Surrogate-model predictions for materials that may not exist (not first-principles results)

Calculations on rhombohedral Sc₅Zr₂As₃P [R3m] with ML-r²SCAN yield a predicted bandgap energy of 0.00 eV.
With ML-r²SCAN, we obtain for tetragonal Sn₂LiBaSi [I4̄2m] a predicted bandgap energy of 0.00 eV.